Calculated results with some random noise added

formula, symmetry, case, method, remark, result
α-quartz SiO2, -, As_Si-O_i complex, approximate HSE06, the host may rearrange around As_Si–O_i(-3); As_Si–O_i(-3) may not be converged, equilibrium binding energy at the conduction band's bottom -1.1 eV
beta-Ga2O3, C2/m, Ga interstitial with Al at a site normally held by Ga as its nearest neighbour, approximate HSE06, -, ε(+3/+1) measured down from the conduction band edge 0.08 eV
hexagonal La2O3, -, extra H atom between lattice sites next to a single O interstitial, approximate HSE06, -, binding energy (positive if they attract) (H_i(+1) + O_i(+1) → H_i–O_i(+2)) -0.07 eV
GeO2, P42/mnm, "W hopping via vacancies, rutile, on Ge's site, paired with a vacancy of Ge, charge -2", approximate r2SCAN, -, diffusion barrier (along [0 0 1]) 4.72 eV
polar orthorhombic HfO2, -, O monovacancy paired with substitutional Y on the Hf site at nearest-neighbour distance, approximate HSE06, -, ε(+1/0) referenced to the valence band edge 3.58 eV
alpha-Al2O3, R-3c, one Zr atom in place of a host Al atom with one Ge atom in place of a host Al atom as its nearest neighbour, approximate HSE06, some electrons of Ge_Al–Zr_Al(-3) may be the host's own, -2/-3 ionization level above the VBM 8.38 eV
anatase TiO2, -, nearest-neighbour pair of an interstitial H atom and Mg on the Ti sublattice, approximate HSE06, -, "binding energy, neutral complex from neutral partners 2.75 eV"
"zircon, ZrSiO4", -, one La atom in place of a host Zr atom next to the N-on-O substitution, approximate HSE06, -, association energy for La_Zr(-1) + N_O(+1) → La_Zr–N_O(0) 0.09 eV
HfZrO4, Pc, "F on the O sublattice paired with C on the O sublattice at nearest-neighbour distance, an ordered alloy", approximate HSE06, -, binding energy of the complex formed via C_O(-2) + F_O(-1) → C_O–F_O(-3) -0.1 eV
silicon, -, Te atom occupying a Si site next to a vacant Si site, approximate HSE06, -, binding energy (positive if they attract) (Fermi level at the valence band's top) 1.82 eV
wurtzite ZnO, P63mc, Ag_Zn-N_O complex, approximate HSE06, -, +2/0 charge-state transition energy above the VBM 0.66 eV
α-SnO, P4/nmm, Y replacing a Sn atom next to the O vacancy, approximate HSE06, Y_Sn–v_O(+1) has rearranged away from the named sites; Y_Sn–v_O(-1) has rearranged away from the named sites; at or just beyond a band edge in HSE06, transition level above valence band (+1/-1) 0.55 eV
wurtzite AlN, P63mc, nearest-neighbor pair of a Zn_Al substitution and Ca at an Al site, approximate HSE06, -, "binding energy, neutral complex from neutral partners 0.51 eV"
4H-SiC, -, substitutional Sc on the Si site and a single F atom replacing C side by side, approximate HSE06, -, binding energy with the Fermi level at mid-gap 2.11 eV
HfSiO4, I41/amd, Si substituting for Hf in the first coordination shell of the Al_Si substitutional defect, approximate HSE06, Al_Si–Si_Hf can rearrange into a lower defect, binding energy for E_F pinned at the conduction band's bottom -0.1 eV
CdTe, F-43m, "-1 state of In_Cd bound to a nearest-neighbour Cd vacancy, zinc-blende", approximate r2SCAN, -, diffusion barrier (in all three dimensions) 1.5 eV
orthorhombic Si2N2O, -, C_N-P_Si pair, approximate HSE06, -, transition level above valence band (0/-2) 6.01 eV
hexagonal BN, -, substitutional O on the N sublattice, approximate HSE06, -, ε(+1/0) − E_V 5.26 eV
α-BeO, -, nearest-neighbour pair of F occupying one O site and substitutional F on the O site, approximate HSE06, F_O–F_O(-3) may not be converged; F_O–F_O(-4) may not be converged; the host may rearrange around F_O–F_O(-4), -3/-4 ionization level above the VBM 8.46 eV
MgO, Fm-3m, Na occupying one Mg site directly beside the Li_Mg substitutional defect, approximate HSE06, -, transition level above valence band (-1/-2) 0.65 eV
monoclinic ZrO2, -, C on O's site next to interstitial F, approximate HSE06, C_O–F_i(+2) can rearrange into a lower defect; C_O–F_i(0) can rearrange into a lower defect; the host may rearrange around C_O–F_i(0); C_O–F_i can rearrange into a lower defect, location of ε(+2/0) above the valence band edge 2.81 eV
zinc-blende GaP, -, P monovacancy and Mg at a site normally held by Ga on neighbouring sites, approximate HSE06, v_P can rearrange into a lower defect, association energy for Mg_Ga(-1) + v_P(-1) → Mg_Ga–v_P(-2) 0.33 eV
bixbyite Y2O3, -, nearest-neighbour configuration of a single H interstitial and Ge at a site normally held by Y, approximate HSE06, some electrons of Ge_Y–H_i(-4) may be the host's own, -2/-4 level relative to the VBM 5.68 eV
bixbyite In2O3, -, nitrogen substituting for oxygen paired with tungsten in place of one indium atom, approximate HSE06, -, neutral binding energy 2.04 eV
germanium, -, S on Ge's site next to interstitial O, approximate HSE06, -, binding energy for all-neutral constituents 0.54 eV
wurtzite GaN, -, single Li atom replacing Ga in the first coordination shell of substitutional P on the N site, approximate HSE06, Li_Ga–P_N(+2) can rearrange into a lower defect; Li_Ga–P_N can rearrange into a lower defect, binding energy associated with Li_Ga(+1) + P_N(+1) → Li_Ga–P_N(+2) 3.96 eV
diamond, -, Be_C-P_C pair, approximate HSE06, -, binding energy of the complex formed via Be_C(-1) + P_C(+1) → Be_C–P_C(0) 1.39 eV
GaAs, -, "B_i in charge state -1, zinc-blende", approximate r2SCAN, -, kinetic barrier to long-range diffusion (in all three dimensions) 1.63 eV
zinc-blende BAs, -, nearest-neighbor pair of a Si_B substitution and a silicon atom occupying a boron site, approximate HSE06, -, equilibrium binding energy at the valence band's top -0.56 eV
zinc-blende InP, -, vacant P site in the first coordination shell of the In vacancy, approximate HSE06, v_In can rearrange into a lower defect, binding energy for E_F pinned at mid-gap 2.06 eV
TiSi2, -, "He interstitial, C54", approximate r2SCAN, -, kinetic barrier to long-range diffusion (in all three dimensions) 0.02 eV
β-Si3N4, -, Mg_Si-Ti_Si pair, approximate HSE06, the host may rearrange around Mg_Si–Ti_Si(+1), defect-pair binding energy for Mg_Si(0) + Ti_Si(0) + h⁺ → Mg_Si–Ti_Si(+1) 0.98 eV